Neither calculated nor measured, every value below is a machine-learned model's estimate of what the named method would find. Some random noise has been added.

For diamond-cubic Ge (Fd-3m) containing the Ag_i defect attached to a cluster of four Sn substituted next to a vacancy, we find the estimated HSE06 trapping energy (energy released when the neutral cluster binds one more neutral interstitial) to be 1.2 eV.
Within estimated HSE06, the association energy (positive if bound) for neutral pair from neutral constituents for a S–N defect pair (S(Ge)–N(Ge)) in Ge comes to 2.29 eV.
The entry for a substitutional Na impurity neighboring a substitutional Cr impurity in Si (silicon) records the estimated HSE06 binding energy for neutral pair from neutral constituents (energy cost of separating the pair) as about 1.42 eV.
We report the estimated HSE06 pairing energy (neutral defects, positive = bound) for the vacancy-Mo pair (V_Ge–Mo_i) in α-Ge as 2.8 eV.
Entry for a complex of a Cu substitutional on Ge and a La substitutional on Ge (Cu<sub>Ge</sub>–La<sub>Ge</sub>) in zinc-blende Si<sub>0.5</sub>Ge<sub>0.5</sub> (long-range-ordered alloy): estimated HSE06 E<sub>b</sub> (positive if bound) for neutral defects = 1.3 eV.
Applied to a vacancy with two P and one Bi on neighbouring lattice sites in diamond-cubic Ge (Fd-3m), estimated HSE06 gives the total binding energy (neutral cluster relative to all its separate neutral parts, positive if bound) as 4.9 eV.
The estimated HSE06 value of the E_bind for neutral pair from neutral constituents (isolated defects minus complex) for the Y-Ru pair (Y_Ge–Ru_i) in germanium is about 2.51 eV.
Result for Fe<sub>i</sub>–W<sub>Ge</sub> in zincblende SiGe (an ordered alloy), estimated HSE06 level, binding energy of the complex (neutral pair from neutral constituents, positive means attraction): about 1.9 eV.
Using estimated HSE06, we find that the complex binding energy (neutral defects, positive means attraction) for a defect pair of an In substitutional and a Ga substitutional (In$_{Ge}$–Ga$_{Ge}$) in Ge is -0.1 eV.
Applied to a tungsten substitutional paired with a bismuth substitutional in α-germanium, estimated HSE06 gives the pairing energy for neutral defects (positive means attraction) as 0.5 eV.
For Cu on Ge's site next to interstitial W in diamond-cubic Ge (Fd-3m), the E$_{bind}$ (energy released on pairing) for neutral defects at the estimated HSE06 level of theory is about 1.9 eV.
When the niobium-carbon pair (Nb_Ge–C_i) in diamond-cubic Ge (Fd-3m) is treated with estimated HSE06, the pair binding energy for neutral pair from neutral constituents (positive means attraction) is about 2.2 eV.
According to estimated HSE06, the binding energy (positive if they attract) (between neutral defects) for the Na(Si)–S(Ge) pair in zinc-blende SiGe (F-43m, compositionally ordered alloy) equals 2.9 eV.
Applied to diamond-cubic Ge (Fd3̄m, no. 227) containing an interstitial Pd atom attached to the N3V complex, estimated HSE06 gives the interstitial trapping energy (energy before capture minus energy after, neutral charge states throughout) as about 1.6 eV.
The estimated HSE06 binding energy of the added interstitial for the Ag interstitial bound to a vacancy whose nearest neighbours include four S in α-germanium (remark: all defects neutral) is about 2.0 eV.
Estimated HSE06 | an extra Fe atom between lattice sites trapped by a vacancy decorated with three Be on adjacent substitutional sites in diamond cubic silicon | interstitial binding energy (relative to the existing neutral cluster and a distant neutral interstitial, positive if bound) | about 1.9 eV
